Approximate values from a learned model for real and hypothetical materials (not calculations)

| Formula | Space group | System | Theory | Remark | Result |
|---|---|---|---|---|---|
| hexagonal Zn2Sc | P-62m | - | ML-r²SCAN | - | bare conduction-electron plasma energy E_p 3.55 eV |
| AlF3(10-14) [R-3c]/ScAlO3(100) [Pnma] | - | - | ML-r²SCAN+rVV10 | - | closest atomic contact across the interface 1.79 Å |
| cubic Cd7MgSe8 | F-43m | 300 K | ML-r²SCAN | - | thermal-conductivity-weighted median phonon lifetime 62 ps |
| film of Pt(111) on C-terminated ζ-Fe2N-structured W2C(110) | - | - | ML-r²SCAN+rVV10 | this method failed a lab check | wetting angle θ 42 degrees |
| trigonal Ag2CaBaP2 | P-3m1 | 300 K | ML-r²SCAN | - | thermal-conductivity-weighted median phonon lifetime 8.1 ps |
| orthorhombic Gd2ThN3I | Cmmm | - | ML-r²SCAN | - | energy of the next same-spin conduction band above the lowest conduction band 0.32 eV |
| orthorhombic ZnF2 | Pbcn | - | ML-r²SCAN | - | density 5.11 g/cm³ |
| ZnS | P63mc | Cl on S's site, in the growth that favours it most | ML-r²SCAN with HSE06 band edges | further charges may be stable | formation energy E_f of the defect with charge 0 for a Fermi level at the top of the valence band 1.94 eV |
| ZrS3(001) [P21/m]/InP(100) [F-43m], lattice match 2 | - | - | ML-r²SCAN+rVV10 | - | closest atomic contact across the interface 2.85 Å |
| film of Sr(0001) [P63/mmc] on AlP(110) [F-43m] | - | - | ML-r²SCAN+rVV10 with HSE06 band edges | this method failed a lab check | hole injection barrier 1.71 eV |
| trigonal CrKFr2H6 | P-3m1 | - | ML-r²SCAN | - | Weiss temperature -16 K |
| CaZr2Co5Ge2C | P1 | - | ML-r²SCAN | - | imaginary part of the interband dielectric function at 3 eV 14.5 |
| Zn2CoP2N2O13 | P21/c | - | ML-r²SCAN+U | - | largest local spin moment inside an integration sphere 2.62 Bohr magnetons |
| monoclinic PtSO4 | C2/c | - | ML-r²SCAN | - | vibrational Helmholtz energy A_vib at 100 K 90.1 meV/atom |
| La6InIr3Rh2 | Cm | - | ML-r²SCAN+rVV10 | - | SOC-corrected cohesive energy 5.53 eV/atom |
| Ca3Hg5 | Cmcm | - | ML-r²SCAN | - | elastic constant C44 14.3 GPa |
| rhombohedral Hf2Tm2SeO6 | R3 | - | ML-r²SCAN | - | phonon cutoff frequency 745 cm^-1 |
| tetragonal Bi4Al2TeSe6S2 | I41md | - | ML-r²SCAN+rVV10 and r²SCAN | - | Fröhlich polaron constant α of conduction electrons 0.88 |
| Hf2RhZn | Amm2 | - | ML-r²SCAN | - | imaginary part of the interband dielectric function at 1.5 eV 27.4 |
| monoclinic Al2La6Ge2BS15 | P21 | 300 K | ML-r²SCAN | - | lattice contribution to the thermal diffusivity 0.75 mm²/s |
| triclinic Cu2SrGeSeS3 | P1 | - | ML-r²SCAN shifted to the HSE06 gap | - | static electronic birefringence 0.211 |
| monoclinic Ba2SiSe4 | P21/m | interstitial selenium (Se_i), at the chemical potential limit most favorable to the defect | ML-r²SCAN+rVV10 with HSE06 band edges | further charges may be stable | formation energy E_f of the defect with charge 0 for a Fermi level at the top of the valence band 0.95 eV |
| tetragonal WTaNa5Se8 | P-4 | - | ML-r²SCAN+rVV10 shifted to the HSE06 gap | - | refractive index n (λ = 589 nm) 2.76 |
| tetragonal Se4RuPt3 | P4/mmm | - | ML-r²SCAN | - | imaginary part of the interband dielectric function at 1.5 eV 16.9 |